Estimates, from a fitted model

Typical value at room temperature, ML-estimated lattice parameter a of hexagonal Hf1.3Mo0.7P (#189): 8.89 Å
In what follows, the ML-estimated lattice constant a of tetragonal TbGe2Mn2 (#139) is taken as 4.113 angstroms.
At room temperature the ML-estimated unit-cell parameter a of cubic AlCu2Sc (#225) is approximately 7.0 Å.
The ML-estimated lattice constant a shown by rhombohedral Na0.94Sn0.8Ca0.2O2 [#166] is 6.66 Å.